{"formula": "trigonal Cd₅OSe₄", "sg": "P3m1, no. 156", "xc": "ML-r2SCAN", "r2SCAN Eg w/o SOC [eV]": 0.5}
{"formula": "Sr3Sc3AlB2S12", "sg": "R3", "xc": "ML-r2SCAN", "r2SCAN Eg w/o SOC [eV]": 2.3}
{"formula": "triclinic Na₅H₂₉Cl₂O₂₄", "sg": "P1̄, no. 2", "xc": "ML-r2SCAN", "r2SCAN Eg w/o SOC [eV]": 4.1}
{"formula": "LaSnF7", "sg": "P21", "xc": "ML-r2SCAN", "r2SCAN Eg w/o SOC [eV]": 6.4}
{"formula": "monoclinic CsInI₄", "sg": "P2₁/c, no. 14", "xc": "ML-r2SCAN", "r2SCAN Eg w/o SOC [eV]": 2.7}
{"formula": "cubic Rb₃TlH₄O₄", "sg": "Fm3̄m, no. 225", "xc": "ML-r2SCAN", "r2SCAN Eg w/o SOC [eV]": 2.7}
{"formula": "triclinic C₁₈H₁₅FP₂O₂", "sg": "P1̄, no. 2", "xc": "ML-r2SCAN", "r2SCAN Eg w/o SOC [eV]": 3.7}
{"formula": "rhombohedral Fr₆PbCl₈", "sg": "R3̄, no. 148", "xc": "ML-r2SCAN", "r2SCAN Eg w/o SOC [eV]": 4.6}